{"compound": "BaYC4N7", "space_group": "P63mc, no. 186", "method": "ML-r²SCAN", "clamped-ion dielectric permittivity ε(∞)": 3.18}
{"compound": "niobia (Nb2O5)", "space_group": "P21/c, no. 14", "method": "ML-r²SCAN", "predicted band gap E_g [eV]": 3.00}
{"compound": "Mg2Pt3Ga", "space_group": "Pbcn, no. 60", "method": "ML-r²SCAN", "ΔH_f [eV per atom]": -0.82}
{"compound": "NaBiSe2", "space_group": "Fd-3m", "method": "ML-r2SCAN+rVV10", "ΔH_f [eV per atom]": -0.87}
{"compound": "CaMgO2", "space_group": "R-3m", "method": "ML-r2SCAN, quasi-harmonic to first order", "average linear CTE at 300 K (r2SCAN) [×10⁻⁶ K⁻¹]": 12.1}
{"compound": "PtCoO2 on Cd2SeTe(001)", "method": "ML-r²SCAN", "areal energy density of the interface [J m⁻²]": -1.27}
{"compound": "Rb2Ag2ThSe4", "space_group": "C2/m", "method": "ML-r2SCAN+rVV10", "conduction-band effective mass [m_e]": 0.65}
{"compound": "Sr12Ca4U4In3As3O38", "space_group": "Immm, no. 71", "method": "ML-HSE", "clamped-ion dielectric permittivity ε(∞)": 3.84}
{"compound": "Sm2MnRhO6", "space_group": "P21/c, no. 14", "method": "ML-HSE", "ΔH_f [eV per atom]": -2.55}
{"compound": "Pb (111) on top of LaAlO3 (10−10)", "method": "ML-r2SCAN+rVV10", "remark": "this method failed a lab check", "work of separation (WoS) [J m⁻²]": 0.47}
{"compound": "Ca2SnGeTe4", "space_group": "Imma, no. 74", "method": "ML-DD-r2SCANH with spin-orbit coupling", "predicted band gap E_g [eV]": 1.07}
{"compound": "Na4ZrTe4", "space_group": "I-42m", "method": "ML-r2SCAN and r2SCAN+rVV10", "clamped-ion dielectric permittivity ε(∞)": 4.59}
{"compound": "Pb(001) on MgSiN2(100) (β-NaFeO2 structure)", "method": "ML-r2SCAN+rVV10 with HSE06 band edges", "n-type Schottky barrier [eV]": 3.28}
{"compound": "CaSc4Pt5", "space_group": "P4/mmm", "system": "(101) surface", "method": "ML-RPBE", "E_ads(O) from RPBE [eV]": -1.72}
{"compound": "Cr3Rh7", "space_group": "Amm2, no. 38", "system": "(102)-oriented surface", "method": "ML-r²SCAN", "surface energy γ [J m⁻²]": 2.46}
{"compound": "BaPdPtIn2", "space_group": "P4/nmm, no. 129", "system": "(100)-oriented surface", "method": "ML-r²SCAN", "surface energy γ [J m⁻²]": 0.82}
{"compound": "carbon (C)", "space_group": "P63/mmc, no. 194", "system": "dilute limit of Cu doping", "method": "ML-r2SCAN+rVV10", "solution enthalpy referenced to the pure solute element [eV]": 6.87}
{"compound": "MnTi2Se4", "space_group": "C2/m, no. 12", "method": "ML-GGA-PBEsol", "resistivity ρ at 300 K [μΩ cm]": 122}
{"compound": "fcc gold", "system": "dilute limit of Mn doping", "method": "ML-r²SCAN", "solution enthalpy referenced to the pure solute element [eV]": -0.88}
{"compound": "CuMgBr4", "space_group": "P21/c, no. 14", "method": "ML-r2SCAN+rVV10", "effective hole mass [m_e]": 3.7}
{"compound": "Rb6IBr5", "space_group": "C2/m, no. 12", "method": "ML-r2SCAN+rVV10", "effective hole mass [m_e]": 4.5}
{"compound": "Y2AlSi2", "space_group": "C2/m", "method": "ML-PBEsol + spin-orbit coupling", "resistivity ρ at 300 K [μΩ cm]": 43.9}
{"compound": "BaNi3Zn2", "space_group": "C2/m, no. 12", "method": "ML-r²SCAN", "resistivity ρ at 300 K [μΩ cm]": 32.2}
{"compound": "amorphous Al78Sn13Si9 oxide", "method": "ML-r2SCAN with HSE06's shift", "remark": "a learned potential made the glass; this method failed a lab check", "predicted E_Tauc [eV]": 4.32}
{"compound": "CsKCr4Cu2As5", "space_group": "R-3m, no. 166", "method": "ML-GGA-PBEsol", "predicted band gap E_g [eV]": 0.00}
{"compound": "glassy Si0.5La0.3B0.2O1.251N0.333", "method": "ML-r2SCAN+rVV10", "remark": "a learned potential made the glass", "dens. [g/cm3]": 3.93}
{"compound": "glassy In59Sb8Te33", "method": "ML-r2SCAN+rVV10", "remark": "a learned potential made the glass", "tensile modulus [GPa]": 33.8}
{"compound": "Li3Na7P4", "space_group": "I4/mmm, no. 139", "system": "(001)-oriented surface", "method": "an ML model of the study of adsorption in HSE06 (starting from r2SCAN's structures)", "adsorption energy E_ads of S at the HSE06 level [eV]": -1.17}
{"compound": "glassy Si0.52Al0.48O0.898N0.574", "method": "ML-r2SCAN+rVV10", "remark": "a learned potential made the glass", "dens. [g/cm3]": 2.92}
{"compound": "NiMnBeS3", "space_group": "P4mm", "method": "ML-r2SCAN+rVV10", "remark": "without LO-TO splitting", "top zone-centre optical mode [cm-1]": 590}
{"compound": "crystalline Ni3W gate electrode on HfO2", "method": "ML-r²SCAN", "remark": "a learned potential made the glass", "work of separation W_sep without relaxation [J m⁻²]": 2.40}
{"compound": "glassy 67MgO-26SiO2-7TiO2 (mol%)", "method": "ML-r²SCAN", "remark": "a learned potential made the glass", "form. energy [eV per atom]": -2.93}